Sr2CuPdSe5 in Cmc21
functional: ML-r²SCAN+rVV10
ωp,max: 2.71 eV

HfNiY2 in I-4m2
functional: ML-DFT (r2SCAN)
ωp,max: 2.34 eV

La3Ir2Ge2 in C2/m
functional: ML-DFT (r2SCAN)
ωp,max: 3.40 eV

La3Pd2Ge4 in C2/m
functional: ML-DFT (r2SCAN)
ωp,max: 3.09 eV

Ba4PtRh in C2/c
functional: ML-r²SCAN+rVV10
ωp,max: 2.39 eV

Nb5Sb6 in C2/m
functional: ML-DFT (r2SCAN)
ωp,max: 2.20 eV

Ba3In2 in R-3m
functional: ML-DFT (r2SCAN)
ωp,max: 2.10 eV

Hf3Mn3Ge2Si in P-42m
functional: ML-DFT (r2SCAN)
ωp,max: 2.42 eV

Sc5Mg4Zn2 in Pbam
functional: ML-DFT (r2SCAN)
ωp,max: 3.18 eV

Mg4RhCo in Cmmm
functional: ML-DFT (r2SCAN)
ωp,max: 4.01 eV

Zr2Ni2Be15 in R-3m
functional: ML-DFT (r2SCAN)
ωp,max: 3.65 eV

GaTi5Co6 in P-4n2
functional: ML-DFT (r2SCAN)
ωp,max: 3.06 eV

HfNiAl in Pnma
functional: ML-DFT (r2SCAN)
ωp,max: 4.43 eV

Ge5Al3Ir in P63/mcm
functional: ML-DFT (r2SCAN)
ωp,max: 5.25 eV

LaRu4B4 in P42/n
functional: ML-DFT (r2SCAN)
ωp,max: 2.45 eV

Y2Pd2Ir in P63/mmc
functional: ML-DFT (r2SCAN)
ωp,max: 3.86 eV

Ba2CoSn in R3m
functional: ML-r²SCAN+rVV10
ωp,max: 2.19 eV

La5In5Ru2 in Pmc21
functional: ML-DFT (r2SCAN)
ωp,max: 2.68 eV

Mn5FeSi3Bi6P12 in C2/c
functional: ML-DFT (r2SCAN)
ωp,max: 2.00 eV

Ta2Ru3 in Pmmn
functional: ML-DFT (r2SCAN)
ωp,max: 3.53 eV

CaDy2Mg2Si3 in Pmmm
functional: ML-DFT (r2SCAN)
ωp,max: 2.32 eV

Ru2Al3Te in Pm
functional: ML-DFT (r2SCAN)
ωp,max: 3.94 eV

Pt2HfGa in I4/mmm
functional: ML-DFT (r2SCAN)
ωp,max: 4.54 eV

InGa4SnSe8 in P-42m
functional: ML-r²SCAN+rVV10
ωp,max: 2.23 eV